formula & symmetry & case & method & remark & result \\
\hline
a-Si0.41Al0.31B0.28OxNy (N/(N+O) = 0.15) & - & - & ML-r2SCAN+rVV10 & a learned potential made the glass & ρ 2.4 g/cc \\
Ac10Nb6Si7 & Ibam & - & ML-r2SCAN, quasi-harmonic to first order & - & r²SCAN orientation-averaged coefficient of linear thermal expansion at room temperature 9 ppm/°C \\
intermetallic Ba2RhPdBi4 & Amm2 & - & ML-r2SCAN+rVV10 & - & modulus of rigidity 22 GPa \\
a-Mo48Se52 & - & - & ML-r2SCAN with HSE06's shift & a learned potential made the glass; this method failed a lab check & predicted optical band gap (Tauc) 2.0 eV \\
RaCuO2 (radium copper oxide) & P4/mmm & - & ML-DFT-r2SCAN & - & average electron effective mass 0.7 m0 \\
a-Ga0.6Al0.4OxNy (N/(N+O) = 0.16) & - & - & an ML model of a learned potential & - & ρ 3.8 g/cc \\
a-SiO2/a-HfO2 heterostructure with a ternary oxide interlayer of 50 cation% Nb and 50 cation% Ti at a cation sheet density of 3.6×10¹⁴ cm⁻² & - & - & ML-DFT-r2SCAN & a learned potential made the glass; this method failed a lab check; the HfO2 is largely crystalline & threshold voltage shift -0.16 V \\
Cs2K2PSb3 & I4mm & at a temperature of 300 K & ML-DFT-r2SCAN & - & lattice thermal conductivity without isotope scattering 0.31 W/m·K \\
Rh(111) on V2C(110) (ζ-Fe2N structure) & - & - & ML-r2SCAN+rVV10 & this method failed a lab check & ideal work of separation (W_sep) 5.0 J/m² \\
film of Mo(100) (Im-3m) on Ir2P(100) (Fm-3m) & - & - & ML-r2SCAN+rVV10 & this method failed a lab check & separation work 6.1 J/m² \\
CaNiRuGe2 (calcium nickel ruthenium germanide) & I-4m2 & - & ML-DFT-r2SCAN & - & modulus of rigidity 64 GPa \\
intermetallic Y5Zr3Ga2Cu10 & I4/mmm & - & ML-r2SCAN, quasi-harmonic to first order & - & r²SCAN orientation-averaged coefficient of linear thermal expansion at room temperature 13 ppm/°C \\